# Learned estimates of DFT results for real and hypothetical materials (not calculations)

Be1 Cl4 Li2 (space group Fd-3m, cubic) | ML-DFT-HSE06 | estimated band gap 7.22 eV
crystalline TiZrC2 electrode on HfO2, with 2 interfacial O atoms per nm² | ML-DFT-r2SCAN (remark: a learned potential made the glass) | ideal work of separation with unrelaxed surfaces 3.87 J m⁻²
ZrSiSb2As2 (space group P213) | ML-DFT-r2SCAN | optical dielectric constant 22.2
Te in Ta at 550 K | ML-DFT-r2SCAN | segregation free energy at grain boundaries (ΔF_seg) -0.96 eV
Ba2B4Se13 (space group P21/c), (010) surface | ML-r2SCAN+rVV10 | E_surf 0.31 J m⁻²
Re3Se4Cl homobilayer | ML-r2SCAN+rVV10 (remark: this method failed a lab check) | separation energy per unit area 0.339 J m⁻²
orthorhombic PtGe(001)/cubic ZnGa2O4(100) | ML-r2SCAN+rVV10 (remark: this method failed a lab check) | work of separation per unit area 1.73 J m⁻²
Bi1 O6 Sc1 Y2 (space group P21/c, monoclinic) | ML-r2SCAN+U | me* 1.25 m0
Al15AgSn4 (space group P4/mmm), (115) surface | ML-DFT-r2SCAN | work function 4.14 eV
Zn2Cu5NiRh3 (space group P4mm), (111) surface | ML-DFT-r2SCAN | work function 4.68 eV
C1 Hf1 Pb1 Ti1 (space group P63mc, hexagonal) | ML-DFT-r2SCAN | modulus of rigidity 75 GPa
SmMgH3 (space group Cmcm), (001) surface | ML-DFT-r2SCAN | work function 2.99 eV
Cu2EuSiTe3O (space group Cm), Cu vacancy | ML-DFT-HSE06 (remark: further charges may be stable) | ε(0/-) − Ev 0.10 eV
Al8 As10 Re9 (space group Pmm2, orthorhombic) | ML-DFT-r2SCAN | modulus of rigidity 121 GPa
Zr3Au/O-terminated diamond(110) | ML-r2SCAN with HSE06 band edges (remark: this method failed a lab check) | n-type Schottky barrier 3.41 eV
Ga1 Pt2 Sb2 Sn3 (space group Pmmm, orthorhombic) | ML-DFT-r2SCAN | estimated band gap 0.00 eV